## CaNiZn₂ (No. 63)
ML-r²SCAN results
E_coh: 2.69 eV per atom

## InMo₃Se₄ (No. 2)
ML-r²SCAN results
E_coh: 4.25 eV per atom

## LuPt (No. 221)
ML-r²SCAN results
E_coh: 6.27 eV per atom

## FeAlGe₂ (No. 35)
ML-r²SCAN results
E_coh: 3.94 eV per atom

## Y4Zn5Ir6Pt5 (Immm)
ML-r²SCAN results
E_coh: 5.48 eV per atom

## La₄CuPd₃ (No. 25)
ML-r²SCAN results
E_coh: 4.67 eV per atom

## PTl₂InCl₆ (No. 146)
ML-r²SCAN+rVV10 results
E_coh: 2.96 eV per atom

## Rb2Cu2SnTe4 (Fmm2)
ML-r²SCAN results
E_coh: 2.98 eV per atom

## NH (No. 144)
ML-r²SCAN results
E_coh: 3.50 eV per atom

## Ba₃Co₃Al (No. 63)
ML-r²SCAN results
E_coh: 3.27 eV per atom

## LaY₄Sn₁₆Se₃ (No. 174)
ML-r²SCAN results
E_coh: 3.98 eV per atom

## W10Sb3S17 (Pm)
ML-r²SCAN+rVV10 results
E_coh: 5.46 eV per atom

## Rb₂Na₂IrO₄ (No. 12)
ML-r²SCAN results
E_coh: 3.82 eV per atom

## La2NiAg3 (Pmm2)
ML-r²SCAN results
E_coh: 3.76 eV per atom

## CdCu₂BAs₄ (No. 121)
ML-r²SCAN+rVV10 results
E_coh: 3.45 eV per atom

## Ag₃Bi₃SnTe₈ (No. 166)
ML-r²SCAN+rVV10 results
E_coh: 2.91 eV per atom

## MgAlSiN₃ (No. 26)
ML-r²SCAN results
E_coh: 5.46 eV per atom

## ThZrN (C2/m)
ML-r²SCAN results
E_coh: 6.66 eV per atom

## La₇Mn₈O₂₄ (No. 155)
ML-r²SCAN results
E_coh: 6.00 eV per atom

## K3RbPrSc3S8 (R-3m)
ML-r²SCAN+rVV10 results
E_coh: 4.88 eV per atom

## Bi6Cr5Se16 (P-1)
ML-r²SCAN results
E_coh: 3.25 eV per atom

## Y2Ga5 (P-1)
ML-r²SCAN results
E_coh: 3.82 eV per atom

## Sc₃ZnCdO₃ (No. 29)
ML-r²SCAN results
E_coh: 5.41 eV per atom

## Cs₂Th(NO₃)₆ (No. 14)
ML-r²SCAN results
E_coh: 4.26 eV per atom

## Cu₈VAs₄ (No. 227)
ML-r²SCAN results
E_coh: 3.62 eV per atom

## V2CrGa2 (C2/m)
ML-r²SCAN results
E_coh: 3.88 eV per atom

## Hf₃V₉Ga₁₆Si₈ (No. 59)
ML-r²SCAN results
E_coh: 4.41 eV per atom

## As₂S₃ (No. 147)
ML-r²SCAN results
E_coh: 3.12 eV per atom

## PtCu4P2 (Ibam)
ML-r²SCAN+rVV10 results
E_coh: 4.37 eV per atom

## Ge₃Ir₇ (No. 12)
ML-r²SCAN results
E_coh: 6.29 eV per atom

## Ba₁₂Cu₃PtN₁₆ (No. 5)
ML-r²SCAN results
E_coh: 4.30 eV per atom

## ordered CuGa₁.₅Al₀.₅ (No. 123)
ML-r²SCAN results
E_coh: 3.36 eV per atom